ML-r²SCAN+SOC predicts that triclinic C10H10Br2HgCl6O2 (space group P-1, No. 2) has a r2SCAN Eg w/ SOC of 3.4 eV.

ML-r²SCAN+rVV10 gives triclinic CrBr2 (space group P-1, No. 2) an estimated minimum direct band gap with spin-orbit coupling of 1.5 eV.

ML-r2SCAN predicts that Sc12MnGe3As6Se5 (space group Pmmn) has a spectral width of the hyperbolic regime of 0.00 eV.

ML-r2SCAN gives triclinic Al5N3S3 (space group P1, No. 1) a phonon free energy at 100 K of 76 meV atom⁻¹.

ML-r2SCAN gives CuPd5 (space group P2/m) a reflectivity at the dip of 60 %.

ML-r2SCAN predicts that rhombohedral GaPtMgSr (space group R3m, No. 160) has a D(EF) of 0.45 per eV per atom.

ML-r2SCAN predicts that ZrOsGe (space group P-62m) has a worst-axis ρ0λ of 60 ×10⁻¹⁶ Ω m².

ML-r2SCAN gives ScTa24ReSn3Ir (space group Cm) an interband contribution to ε2 at 0.5 eV of 107.

ML-r²SCAN with HSE06 band edges gives substitutional N on the O site in orthorhombic YBO2Se (space group Cmc2_1, No. 36) (remark: further charges may be stable) an acceptor level (0/−1) below Ec of 3.1 eV.

ML-r2SCAN gives orthorhombic AgIrY (space group Cmcm, No. 63) a formation energy E_f calculated with spin–orbit coupling (SOC) of -0.5 eV/atom.

ML-r²SCAN+SOC predicts that In4Zr2TiO4(MgO3)4 (space group C2/c) has a spin splitting of the valence band of 0.0 meV.

ML-r²SCAN+rVV10 predicts that orthorhombic Cd5Zn5Mg2S6 (space group Imm2, No. 44) has a phonon free energy at 200 K of 2 meV atom⁻¹.